# Neural-network predictions for real and hypothetical materials (not first-principles results)

[ML-hybrid DFT (HSE06)] CrNa2S6Ti2 (space group #12): estimated electronic band gap = 1.02 eV
[ML-DFT (r2SCAN)] crystalline PtNbN2 on amorphous HfO2 (remark: a learned potential made the glass): unrelaxed W_sep = 2.06 J m-2